Task: estimate the ML-r²SCAN+rVV10 result for Rb$_8$Ca$_6$Ge$_3$Te$_2$S$_{14}$ in P2$_1$/m, monoclinic.
Answer: m$_h$* (DOS) 2.72 m_0

Task: estimate the ML-r²SCAN result for Ta$_2$PdN in R$\bar{3}$m, rhombohedral.
Answer: S-wave velocity V$_S$ 2.52 km s⁻¹

Task: estimate the ML-r²SCAN result for Ca5As4P4 in C2/m (at 300 K).
Answer: percentage of the inverse lifetime of heat-carrying phonons due to four-phonon collisions 8.7

Q: What does ML-r²SCAN give for ThSi3 in Pm-3m?
A: The estimated energy gap including spin-orbit interaction is 0.00 eV.